Machine-learning estimates, not calculations

When a Be atom occupying a Mo site paired with Te substituting for S in 2H-MoS2 [P63/mmc] is calculated with ML-predicted HSE06, the binding energy with pair and constituents neutral is 1.09 eV. We ran ML-estimated HSE06 on the nearest-neighbour pair of Ti at a site normally held by Zr and the Ti-on-Zr substitution in baddeleyite (ZrO2) and found that its binding energy, neutral complex from neutral partners is 0.11 eV. When the V_O-Zn_i complex in InGaZnO4 [P2/m] (an ordered alloy) is calculated with ML-HSE06, the binding energy (positive if they attract) (between neutral defects) is 1.24 eV. We ran estimated HSE06 on In on Zr's site next to Ti on Hf's site in HfZrO4 [Pc] (an ordered alloy) and found that its binding energy (positive if they attract) (In_Zr(-1) + Ti_Hf(-2) → In_Zr–Ti_Hf(-3)) is -0.22 eV. When the nearest-neighbour configuration of substitutional Lu on the Ga site and substitutional Mo on the Ga site in β-Ga2O3 is calculated with ML-HSE06, the binding energy (attraction positive) for Lu_Ga(0) + Mo_Ga(+3) → Lu_Ga–Mo_Ga(+3) is 0 eV. When Cl on O's site next to Ga on Hf's site in hafnon, HfSiO4 is calculated with surrogate HSE06, the energy lowering upon pairing, Cl_O(+1) + Ga_Hf(+1) → Cl_O–Ga_Hf(+2) is 1.13 eV. We ran ML-predicted HSE06 on As on O's site next to B on Si's site in α-quartz SiO2 and found that its energy released by the reaction As_O(+1) + B_Si(0) → As_O–B_Si(+1) is 4.01 eV. When the Sc_Ca-Y_Ca pair in fluorite CaF2 is calculated with ML-predicted HSE06, the binding energy of the complex formed via Sc_Ca(-1) + Y_Ca(+1) → Sc_Ca–Y_Ca(0) is 0.91 eV. We ran ML-estimated HSE06 on a B atom occupying a Si site next to Re replacing a Si atom in sinoite (Si2N2O) and found that its binding energy (attraction positive) for B_Si(-1) + Re_Si(-1) → B_Si–Re_Si(-2) is -0.23 eV. When O on Si's site next to interstitial C in diamond cubic Si is calculated with ML-predicted HSE06, the binding energy with the Fermi level at the valence band's top is 2.19 eV. When the Fe_Si-Ge_Si complex in 4H-SiC is calculated with surrogate HSE06, the binding energy of the complex formed via Fe_Si(-1) + Ge_Si(0) → Fe_Si–Ge_Si(-1) is -0.06 eV. We ran ML-HSE06 on a complex of calcium substituting for indium and interstitial fluorine in bixbyite In2O3 [Ia-3] and found that its reaction energy gain for Ca_In(-1) + F_i(0) → Ca_In–F_i(-1) is 0.55 eV. When a complex of a germanium atom occupying a silicon site and a sodium interstitial in β-Si3N4 is calculated with ML-estimated HSE06, the complex binding energy, Ge_Si(0) + Na_i(+1) → Ge_Si–Na_i(+1) is 0.1 eV. We ran ML-HSE06 on the Zn_Ge-O_i pair in diamond-cubic Ge [Fd-3m] and found that its binding energy for E_F pinned at the valence band's top is 0.21 eV. We ran ML-HSE06 on a complex of Mg substituting for Y and Zn replacing an Y atom in bixbyite Y2O3 and found that its binding energy (positive if they attract) (Mg_Y(0) + Zn_Y(+1) → Mg_Y–Zn_Y(+1)) is 1 eV. We ran estimated HSE06 on P in place of one O atom beside an In_Hf substitution in HfO2 [Pca21] and found that its reaction energy gain for In_Hf(-1) + P_O(+3) → In_Hf–P_O(+2) is 1.2 eV. When W occupying one In site directly beside Al substituting for In in zinc-blende InP is calculated with ML-estimated HSE06, the charge-conserving binding energy for Al_In(0) + W_In(0) → Al_In–W_In(0) is -0.03 eV. When substitutional La on the Al site and one Zn atom in place of a host Al atom on neighbouring sites in wurtzite AlN [P63mc] is calculated with ML-predicted HSE06, the complex binding energy for total charge 0 is 0.5 eV. When a complex of La at a Ge site and a Ge interstitial in zinc-blende SiGe [F-43m] (an ordered alloy) is calculated with estimated HSE06, the binding energy for La_Ge(0) + Ge_i(+2) → La_Ge–Ge_i(+2) is 1.01 eV. We ran ML-predicted HSE06 on the nearest-neighbour pair of substitutional S on the O site and Li at an interstitial site in α-Al2O3 [R-3c] and found that its binding energy of the +3 complex is -0.4 eV. We ran ML-HSE06 on In in place of one Ga atom paired with La at a Ga site in hexagonal GaN and found that its binding energy of the pair in charge state +1 is -0.01 eV. When the 1NN complex of substitutional Ag on the Zn site with one Sc atom in place of a host Zn atom in wurtzite ZnO [P63mc] is calculated with estimated HSE06, the binding energy, neutral complex from neutral partners is 1.97 eV. We ran ML-HSE06 on a single Li interstitial in the first coordination shell of an interstitial C atom in 2H-WSe2 and found that its binding energy at E_F = the valence band's top is -0.52 eV. When the Fe-on-W substitution in the first coordination shell of one Mg atom in place of a host W atom in bulk 2H-WS2 is calculated with ML-estimated HSE06, the stabilization energy of the pair in Fe_W(0) + Mg_W(-3) → Fe_W–Mg_W(-3) is 0.13 eV. We ran surrogate HSE06 on the Cd_Ge-Ti_Ge pair in rutile GeO2 and found that its pair binding energy for a Fermi level at the valence band's top is 0.21 eV. We ran ML-predicted HSE06 on B occupying one Sn site next to one O atom in an interstitial position in alpha-SnO [P4/nmm] and found that its E_B (neutral) is 0.8 eV. We ran surrogate HSE06 on the Te_O-Be_i pair in anatase TiO2 and found that its binding energy (positive if they attract) (between neutral defects) is 0.04 eV. We ran surrogate HSE06 on a nearest-neighbor pair of an extra, interstitial Mn atom and a Sc atom occupying a Ga site in zinc-blende GaAs and found that its binding energy for Sc_Ga(0) + Mn_i(+1) → Sc_Ga–Mn_i(+1) is 0.27 eV. When Cd substituting for La next to Ti in place of one La atom in hexagonal La2O3 is calculated with surrogate HSE06, the fixed-charge binding energy (q = 0) is 0.43 eV. We ran ML-HSE06 on N on B's site next to interstitial Na in hexagonal BN and found that its binding energy of the -1 complex is 3.29 eV. When B occupying one Sn site adjacent to C at an interstitial site in rutile SnO2 is calculated with surrogate HSE06, the reaction energy gain for B_Sn(-1) + C_i(+2) → B_Sn–C_i(+1) is 3.52 eV.